Estimates for ideal, clean interfaces

{"compound": "Si2CN4(100)/AgYTe2(001) interface", "method": "ML-estimated r2SCAN+rVV10", "separation work [J/m2]": 0.81}
{"compound": "Fd-3m HfMo2(100) on P21/m HfSe3(10-1)", "method": "ML-estimated r2SCAN+rVV10", "remark": "this method failed a lab check: work of separation", "separation work [J/m2]": 3.4}
{"compound": "Y4C5(100)/WC(10-10) interface", "method": "ML-estimated r2SCAN+rVV10", "separation work [J/m2]": 2.27}
{"compound": "HfSi(001)/Y3Ge4(001) interface", "method": "ML-estimated r2SCAN+rVV10", "separation work [J/m2]": 2.1}
{"compound": "Nb3S4(11-20)/Pt2Ge3(001) interface", "method": "ML-estimated r2SCAN+rVV10", "separation work [J/m2]": 1.46}
{"compound": "Mo2C(101)/Rb2SnCl6(111) interface", "method": "ML-estimated r2SCAN+rVV10", "remark": "this method failed a lab check: work of separation", "separation work [J/m2]": 1.7}
{"compound": "bcc W(110)/SnSe(100) (Pnma) interface", "method": "ML-estimated r2SCAN+rVV10", "remark": "this method failed a lab check: work of separation", "separation work [J/m2]": 2.07}
{"compound": "Cu3Au(111)/C49-type HfSi2(101) stack", "method": "ML-estimated r2SCAN+rVV10", "remark": "this method has passed no lab check, and failed one on pairs that react", "ideal work of separation (W_sep) [J/m2]": 2.67}
{"compound": "Fe3Al(100)/Ge2As2Te5(0001) interface", "method": "ML-estimated r2SCAN+rVV10", "remark": "this method failed a lab check: work of separation", "separation work [J/m2]": 1.74}
{"compound": "Pb(001)/anti-anatase-type Mo2N(101) stack", "method": "ML-estimated r2SCAN+rVV10", "remark": "this method has passed no lab check, and failed one on pairs that react", "ideal work of separation (W_sep) [J/m2]": 1.67}
{"compound": "Nb3Au(100)/Ca3VN3(100) interface", "method": "ML-estimated r2SCAN+rVV10", "remark": "this method failed a lab check: work of separation", "separation work [J/m2]": 1.46}
{"compound": "Pd(100)/SmSF(001) interface", "method": "ML-estimated r2SCAN+rVV10", "remark": "this method failed a lab check: work of separation", "separation work [J/m2]": 2.05}